* Tl2PbTe2 (R-3m): ML-r²SCAN shear modulus 13.3 GPa
* LaIr4Ga6 (P-6m2): ML-r²SCAN shear modulus 44.4 GPa
* Ti4NNi3 (P4/mmm): ML-r²SCAN shear modulus 62 GPa
* Sr15In6Ga2Sn (I-4): ML-r²SCAN shear modulus 12.2 GPa
* MnGa3O6 (Ibca): ML-r²SCAN+U shear modulus 90 GPa
* LaThB4C2 (Pbam): ML-r²SCAN shear modulus 124 GPa
* BaIn2Ga (Amm2): ML-r²SCAN shear modulus 22.0 GPa
* TiAl5Co3Ru (P21/c): ML-r²SCAN shear modulus 105 GPa
* NaCdVS4 (Pnma): ML-r²SCAN shear modulus 12.7 GPa
* Cu3Co2Ag (R-3c): ML-r²SCAN shear modulus 55 GPa
* Ba2SbF7 (P21/c): ML-r²SCAN+rVV10 shear modulus 21.6 GPa
* C2H8I2N4S2 (C2/c): ML-r²SCAN+rVV10 shear modulus 5.7 GPa
* K2NaPaTe4 (P2/m): ML-r²SCAN+rVV10 shear modulus 13.5 GPa
* Zn3InAlN4 (Pna21): ML-r²SCAN shear modulus 78 GPa
* Li2Ga2S3 (C2/m): ML-r²SCAN+rVV10 shear modulus 27.2 GPa
* MnCoRhAl (F-43m): ML-r²SCAN shear modulus 98 GPa